At the ML-r2SCAN+rVV10 level, P63/mmc VP(10-10) on I4/mmm BaO2(110) (remark: this method failed a lab check) shows a work of separation of 0.6 J/m2.

At the ML-r2SCAN+rVV10 with HSE06 band edges level, a monoclinic ZrSe₃(001)/tetragonal ZnSb₂O₆(101) stack shows a valence-band edge of the film above that of the substrate of 2.4 eV.

According to ML-hybrid DFT (HSE06), LaZrClF₆ (#70) has a predicted VBM–CBM gap of 6.2 eV.

According to ML-r2SCAN+rVV10, a film of cubic CdS(110) on tetragonal Cr₅B₃(001) (remark: this method failed a lab check) has a work of separation of 2.8 J/m2.

At the ML-r2SCANh level, BaO (#225) shows an electronic part of the relative permittivity (ε_el) of 3.8.

According to ML-r2SCAN with HSE06's shift, amorphous As40Se51In9 (remark: a learned potential made the glass; this method failed a lab check) has a predicted Tauc gap of 1.4 eV.

At the ML-r2SCAN+rVV10 level, C₁₈H₁₀CuN₄O₄ (#2) shows an enthalpy of formation of -0.1 eV atom⁻¹.

At the ML-DFT (r2SCAN) level, amorphous Ge-Se-In-Sb (31 at.% Se, 21 at.% In and 17 at.% Sb, balance Ge) (remark: a learned potential made the glass) shows an ε_s of 30.

At the ML-RPBE level, a (1 0 3)-oriented surface of ordered Mg₁.₅Hg₀.₅Pt₃Ga (#123) shows a RPBE ΔE_ads(*Cl) of -1.0 eV.

At the ML-r2SCAN+rVV10 level, amorphous SiCaON (29 at.% Si, 12.4 at.% Ca, 35.2 at.% O and 23.4 at.% N) (remark: a learned potential made the glass) shows a mass per unit volume of 2.8 g/cm³.

According to ML-hybrid DFT (HSE06), Mn₃Ni₂₀P₆ (#225) has a predicted VBM–CBM gap of 0.0 eV.

According to ML-hybrid DFT (HSE06), C₁₂H₁₃FO₄ (#4) has a predicted VBM–CBM gap of 4.7 eV.

According to ML-DFT (r2SCAN), a (1 1 2)-oriented surface of TlBa₂SbO₆ (#12) has a surface energy per unit area of 1.0 J/m2.

At the ML-r2SCAN+U level, LaTi3Cu3O9 (P-1) shows an enthalpy of formation of -2.6 eV atom⁻¹.

At the ML-r2SCAN with HSE06 band edges level, Sr at the Cs position (SrCs) in CsGaCr₂O₈ (#12) (in the growth limit that most favours this defect) (remark: further charges may be stable) shows a formation energy with the Fermi level at midgap of 0.3 eV.

According to ML-DFT (r2SCAN), a (01-11)-oriented surface of Zr₉Sc₈Co₃Hg₂P (#164) has a work function φ of 3.3 eV.

According to ML-HSE06 without spin-orbit coupling, over all directions, ZnSbO₃F (#14) (carriers: electrons) has an electron effective mass of 0.3 mₑ.

According to ML-r2SCAN+rVV10, a (0 1 0)-oriented surface of AgInIrS₄ (#33) has a surface energy per unit area of 0.7 J/m2.

At the ML-r2SCAN with hybrid band edges level, amorphous Ge0.8Pr0.2O1.9 on Si (remark: a learned potential made the glass; this method failed a lab check; 4f levels left out) shows a conduction-band edge of the insulator above that of the semiconductor of 0.7 eV.

According to ML-r2SCAN+rVV10, La₇MgBiTeN₂ (#63) has a ħω_p of 2.2 eV.

According to ML-r2SCAN+rVV10, amorphous aluminum calcium tantalum oxide (Ca/(Al+Ca+Ta) = 0.21, Ta/(Al+Ca+Ta) = 0.11) (remark: a learned potential made the glass) has a mass per unit volume of 3.8 g/cm³.

At the ML-DFT (r2SCAN) level, NbMnRuRh (R-3m) shows an enthalpy of formation of -0.4 eV atom⁻¹.

At the ML-r2SCAN+rVV10 level, Cs₃YbBr₆ (#84) shows an electron effective mass of 38 mₑ.

According to ML-DFT-PBEsol, a (0 1 0)-oriented surface of Cu₃Ga₄Si₄ (#72) has a surface energy per unit area of 0.9 J/m2.

At the ML-r2SCAN+rVV10 level, BiRhRuO₆ (#162) shows an enthalpy of formation of -1.1 eV atom⁻¹.

According to ML-DFT (r2SCAN), the a-HfO₂–largely disordered LuIr interface (remark: a learned potential made the glass; this method failed a lab check) has an effective work function of 3.6 eV.

At the ML-hybrid DFT (HSE06) level, O at the N position (ON) in MgGa₂SiN₄ (#121) (remark: further charges may be stable) shows a (+1/0) charge transition level above the VBM of 4.1 eV.

According to ML-r2SCAN+rVV10, a (1 0 0)-oriented surface of ScZrRh₂SbTe (#115) has a surface energy per unit area of 1.7 J/m2.

At the ML-r2SCAN+rVV10 level, Cs₇AsTe₂ (#194) shows a predicted VBM–CBM gap of 0.5 eV.

At the ML-hybrid DFT (HSE06) level, amorphous S-Ge-Si (33 at.% Ge and 9 at.% Si, balance S) (remark: a learned potential made the glass) shows a predicted E_gap (excl. tail states) of 2.7 eV.

At the ML-DFT (r2SCAN) level, Si(100) covered by Au₃Cu, with segregated Al shows an areal energy density of the interface of 0.4 J/m2.

At the ML-r2SCAN+rVV10 level, Fm-3m PaN(111) on P63/mmc CrSb(10-10) (remark: this method failed a lab check) shows a work of separation of 2.6 J/m2.